Estimated by a model fitted to DFT

Crystal & Theory & Remark & Work of separation [J/m²] \\
\hline
Fd-3m ZrMo2(100) on Cmc21 Rb2S3(010) & ML-estimated r2SCAN+rVV10 & this method failed a lab check: work of separation & 3.32 \\
δ-ZnCl$_{2}$(010) covered by rhombohedral CuRhO$_{2}$(01$\bar{1}$2) & ML-estimated r2SCAN+rVV10 & - & 0.98 \\
Na(110)/VB(111) (CrB structure) interface & ML-estimated r2SCAN+rVV10 & this method has passed no lab check, and failed one on pairs that react & 1.34 \\
cubic CdF$_{2}$(110) covered by loellingite FeAs$_{2}$(001) & ML-estimated r2SCAN+rVV10 & - & 1.11 \\
cubic GeTe(111) covered by cubic GaSb(111)A & ML-estimated r2SCAN+rVV10 & - & 0.75 \\
hexagonal AuSn(0001) covered by orthorhombic Ni$_{2}$Ge(100) & ML-estimated r2SCAN+rVV10 & - & 2.3 \\
Fm-3m Pd(110) on R-3m Ti5Al2C3(0001) & ML-estimated r2SCAN+rVV10 & - & 5.29 \\
orthorhombic perovskite NaMgF$_{3}$(010) covered by tetragonal TiAl$_{3}$(001) & ML-estimated r2SCAN+rVV10 & this method failed a lab check: work of separation & 1.01 \\